Surrogate-model predictions

compound	space group	case	theory	result
bixbyite diindium trioxide	-	hydrogen-tantalum pair (H$_{i}$–Ta$_{In}$)	ML-DFT-HSE06	binding energy E$_b$ (energy released on pairing) for Ta$_{In}$ (q = +2) + H$_{i}$ (q = +1) -> (Ta$_{In}$-H$_{i}$) (q = +3) -0.59 eV
quartz-type germanium(IV) oxide	-	chlorine-sulfur pair (Cl$_{i}$–S$_{O}$)	estimated DFT-HSE06	binding energy E$_b$ (energy released on pairing) for neutral pair from neutral constituents 0.56 eV
beta-gallium sesquioxide	-	gallium-germanium pair (Ga$_{i}$–Ge$_{Ga}$)	ML-DFT-HSE06	binding energy E$_b$ (energy released on pairing) for Ge$_{Ga}$ (q = +1) + Ga$_{i}$ (q = +3) -> (Ge$_{Ga}$-Ga$_{i}$) (q = +4) -1.07 eV
monoclinic zirconium(IV) oxide	-	sodium-antimony pair (Na$_{i}$–Sb$_{Zr}$)	surrogate DFT-HSE06	binding energy E$_b$ (energy released on pairing) for neutral pair from neutral constituents 2.26 eV
aluminium nitride (AlN)	-	oxygen-manganese pair (O$_{i}$–Mn$_{Al}$)	ML-predicted DFT-HSE06	binding energy E$_b$ (energy released on pairing) for Mn$_{Al}$ (q = -1) + O$_{i}$ (q = 0) -> (Mn$_{Al}$-O$_{i}$) (q = -1) 0.54 eV
monoclinic hafnium zirconate (HfZrO$_4$)	Pc	magnesium-cadmium pair (MgHf–CdZr), an ordered alloy	estimated DFT-HSE06	binding energy E$_b$ (energy released on pairing) for Cd$_{Zr}$ (q = -1) + Mg$_{Hf}$ (q = -1) -> (Cd$_{Zr}$-Mg$_{Hf}$) (q = -2) 0.75 eV
diamond-cubic Ge	Fd-3m	interstitial F next to interstitial N	estimated DFT-HSE06	binding energy E$_b$ (energy released on pairing) for neutral pair from neutral constituents 1.59 eV
elemental silicon (Si)	-	copper-cobalt pair (Cu$_{i}$–Co$_{i}$)	ML-DFT-HSE06	binding energy E$_b$ (energy released on pairing) for Co$_{i}$ (q = +1) + Cu$_{i}$ (q = 0) -> (Co$_{i}$-Cu$_{i}$) (q = +1) 0.29 eV
monoclinic indium gallium zinc oxide (InGaZnO$_4$)	P2/m	nitrogen-germanium pair (NO–GeIn), an ordered alloy	estimated DFT-HSE06	binding energy E$_b$ (energy released on pairing) for n-type limit, E$_F$ = E$_c$ 0.61 eV
wurtzite beryllium monoxide	-	lithium-tantalum pair (Li$_{i}$–Ta$_{Be}$)	estimated DFT-HSE06	binding energy E$_b$ (energy released on pairing) for neutral pair from neutral constituents 2.93 eV
zinc monoxide (ZnO)	-	manganese-manganese pair (Mn$_{i}$–Mn$_{i}$)	ML-estimated DFT-HSE06	binding energy E$_b$ (energy released on pairing) for neutral pair from neutral constituents 0.93 eV
corundum (aluminum(III) oxide)	-	germanium-beryllium pair (GeAl–BeAl)	surrogate DFT-HSE06	binding energy E$_b$ (energy released on pairing) for neutral pair from neutral constituents 5.48 eV